Machine-learning estimates for real and hypothetical materials (not simulated directly).

Calculations on Sc3PSe2 in Immm with ML-r2SCAN yield a ρλ of 16 ×10⁻¹⁶ Ω m². With ML-r2SCAN, we obtain for Zr4Nb5AlAg15Sn3 in P4/mmm a ρλ of 20 ×10⁻¹⁶ Ω m². Calculations on SrPdAgGe2 in I-4m2 with ML-r2SCAN yield a ρλ of 13 ×10⁻¹⁶ Ω m². Calculations on Rb2Hg7 in P-3m1 with ML-r2SCAN yield a ρλ of 28 ×10⁻¹⁶ Ω m². With ML-r2SCAN, we obtain for Sr3Cu4Ga2 in C2/m a ρλ of 21 ×10⁻¹⁶ Ω m². With ML-r2SCAN, we obtain for Y2Pt12Si7 in P-3 a ρλ of 31 ×10⁻¹⁶ Ω m². With ML-r2SCAN, we obtain for Zr5Ir2Cu in I4/mcm a ρλ of 21 ×10⁻¹⁶ Ω m². Calculations on Ca4Ag3In in Pmm2 with ML-r2SCAN yield a ρλ of 18 ×10⁻¹⁶ Ω m². Calculations on Mg24In3Sn3Rh2 in P4/mmm with ML-r2SCAN yield a ρλ of 16 ×10⁻¹⁶ Ω m². Calculations on Al3AgLa2 in P4/mmm with ML-r2SCAN yield a ρλ of 24 ×10⁻¹⁶ Ω m². With ML-r2SCAN+rVV10, we obtain for BaSrPdAl in R3m a ρλ of 22 ×10⁻¹⁶ Ω m². Calculations on Sc2Nb2C3 in C2/m with ML-r2SCAN yield a ρλ of 19 ×10⁻¹⁶ Ω m². With ML-r2SCAN+rVV10, we obtain for Ag4Te2SeS5 in Amm2 a ρλ of 70 ×10⁻¹⁶ Ω m². With ML-r2SCAN, we obtain for Hf12Sc8Pt7Au in P2/m a ρλ of 28 ×10⁻¹⁶ Ω m². With ML-r2SCAN, we obtain for BaLa2B2S2 in Pnma a ρλ of 54 ×10⁻¹⁶ Ω m². Calculations on Ni2Pt9Zn in P4/mmm with ML-r2SCAN yield a ρλ of 9 ×10⁻¹⁶ Ω m². Calculations on Mn2V7Ga2Ni in P-1 with ML-r2SCAN yield a ρλ of 23 ×10⁻¹⁶ Ω m². With ML-r2SCAN, we obtain for Ca3Zn4Cu2 in C2/m a ρλ of 13 ×10⁻¹⁶ Ω m². With ML-r2SCAN, we obtain for MnIr6Zn2 in C2/m a ρλ of 17 ×10⁻¹⁶ Ω m². With ML-r2SCAN, we obtain for ErCuAu4 in P4/mmm a ρλ of 13 ×10⁻¹⁶ Ω m². Calculations on Hf5Al4Co4GeRuW5 in Cmmm with ML-r2SCAN yield a ρλ of 27 ×10⁻¹⁶ Ω m². With ML-r2SCAN, we obtain for Hf4ReOs3 in I4/mmm a ρλ of 15 ×10⁻¹⁶ Ω m². With ML-r2SCAN, we obtain for RhPd2Ga8 in C2/m a ρλ of 15 ×10⁻¹⁶ Ω m². Calculations on GeCa3Fe2 in P4/mmm with ML-r2SCAN yield a ρλ of 26 ×10⁻¹⁶ Ω m².